These calculated values have been blurred a little, so none is exact

monoclinic HfO2 in P21/c, In at a Hf site next to a Zr atom occupying a Hf site; approximate HSE06; transition level below conduction band (0/-1): 4.76 eV